Estimates, from a fitted model

Columns: ML-estimated thermal conductivity λ [W/(m K)]; ML-estimated polycrystalline bulk modulus [GPa]; ML-estimated formation enthalpy [eV/atom]
Os4CeSi12 6.6 178 -0.46
ZrS5 4.09 23.2 -0.95
Co3Nb 43.3 217 -0.15
Mg2BaAs2 4.95 44.8 -1.09
Nb2MnS6 5.7 49.4 -1.09
RhNaS2 4.71 74 -0.87
Ca3Ga2As4 2.01 53 -0.94
Al2Ba5Sb6 0.92 33.4 -1.00
Rb2Ni2Ge2Se7 0.97 21.3 -0.66
Hf1.12Co0.245Ni0.735Sb0.9 7.7 139 -0.69
ClNiPd 12.2 63 -0.47
SrMg2As2 5.8 48.6 -1.08
Tb5O10Si2Cl3 2.51 108 -3.51
BaSiP2 4.03 55 -0.88
Hg0.92Zn0.08Te 1.02 43.9 -0.18
cesium calcium iodide (CsCaI3) (Pm-3m, No. 221) 0.63 14.0 -1.88